Estimates, from a fitted model

For each compound: ML-estimated volume per atom [Å³ per atom]; ML-estimated bulk modulus [GPa]; ML-estimated thermal conductivity [W m⁻¹ K⁻¹]; ML-estimated melting point [K]
SnCo6P4 | 12.2 181 5.7 1445
NaSmYF6 | 13.7 72 3.2 1325
HfP2C4N2Cl2O6 | 19.9 15.7 3.5 748
Y3InS6 | 23 75 1.8 1660
BaP4Cl2O6 | 18.6 18.9 1.6 652
Ta2Bi3Br19 | 34 11.8 0.46 568
PrH4Se2NO8 | 12.2 37.7 1.1 735
Y0.85Sm0.15S | 21 91 26 2242
CoPIr [Pnma] | 12.1 252 10 1525
Na2Zr3OF12 | 12.4 68 1.9 1122
K2H11Ge5SI2O | 19.2 11.5 1.0 474
CaPb5Se4Cl4O12 | 18.5 38.1 0.72 955
Ba2Ta6Ir2S21 | 22 49.8 1.4 1461
InNiSe | 18.4 78 13 1099
Nd2Pd2O5 | 13.4 150 3.6 1868
Rb3Na3Al2F12 [Ia-3d] | 14.3 44.9 1.6 1119